Task: estimate the ML-r2SCAN+rVV10 result for CsCuTiPS2 [Cmcm].
Answer: shear modulus μ 24.8 GPa

Q: What does ML-r2SCAN+rVV10 give for SrSn3Sb4 [No. 44]?
A: The ω_p is 3.15 eV.

Q: What does ML-r2SCAN+rVV10 with HSE06 band edges give for Fm-3m BaSe (100) deposited on P-3m1 MgCl2 (0001)?
A: The valence-band offset (BaSe minus MgCl2) is 4.47 eV.

Task: estimate the ML-r2SCAN+rVV10 with HSE06 band edges result for the Pm-3m SmRh (110)/Pnma CaH2 (100) interface (remark: this method failed a lab check; 4f levels left out).
Answer: Schottky barrier height for electrons 1.20 eV